None of the values below was calculated or measured; each is a machine-learned estimate of what the named method would yield. Some random noise has been added.

The entry for elemental silicon containing Cu at an interstitial site attached to a single Al3V defect (remark: all defects neutral) records the estimated HSE stepwise interstitial binding energy as 2.2 eV.
System: the Pt2Si/Si(110) heterointerface hosting Ga on a host lattice site (remark: an idealized interface); functional: estimated r²SCAN; segregation energy (best interface site versus semiconductor bulk, negative values favour pile-up): -0.36 eV.
For a nearest-neighbor B_Ge–Pdᵢ pair in zinc-blende Si₀.₅Ge₀.₅ (atomically ordered alloy), the binding energy (positive if they attract) (between neutral defects) expected from estimated HSE is about 0.8 eV.
Estimated r²SCAN puts the segregation energy (dopant energy at the best interface site minus that inside the semiconductor) for an extra Ru atom between lattice sites at the junction of ZrGe and Ge(100) (remark: an idealized interface) at about -2.9 eV.
For germanium containing an interstitial Zr atom attached to the As2V cluster, the capture energy (drop in energy on adding one neutral interstitial to the neutral cluster) expected from estimated HSE is about 2.50 eV.
According to estimated r²SCAN+rVV10, the work of adhesion (energy per area to part the interface into relaxed surfaces, leaving the impurity where the energy is lower) for the Li(110)/HfC(110) (rock salt type) stack with a sheet density of 1.3e15 B atoms per cm² between the layers (remark: this method has passed no lab check, and failed one on pairs that react) equals 2.1 J/m^2.
Note on the Sc interstitial at the interface of Si(111) with an overlayer of HfRh (relaxed from COD 1522742) (remark: an idealized interface): segregation energy per dopant atom with estimated r²SCAN is -3.3 eV.
When one N atom in place of a host Si atom where Pd2Ge (Fe2P type) meets SiGe(100) (remark: an idealized interface) is treated with estimated r²SCAN, the interfacial dopant segregation energy is -1.5 eV.
The entry for the TiN(001)/TiSi2(111) (C49 structure) interface after the addition of N at 0.14 monolayer coverage (remark: this method has passed no lab check, and failed one on pairs that react) records the estimated r²SCAN+rVV10 work of separation after relaxation as 1.7 J/m^2.
The entry for SnO2(110) (rutile type) coated with Cu(001), with 7.0 atoms of S per square nanometre at the boundary (remark: not checked against measurements) records the estimated r²SCAN relaxed interfacial work of separation as 0.2 J/m^2.
Entry for the defect in silicon-I made by adding an interstitial Pt atom to a cluster of four Mg substituted next to a vacancy (remark: all defects neutral): estimated HSE incremental interstitial binding energy = 2.98 eV.
Note on the vacancy-Ru pair (V_Se–Ru_Zn) in zinc-blende ZnSe: binding energy of the complex for neutral pair from neutral constituents (> 0 is attractive) with estimated HSE is 1.0 eV.
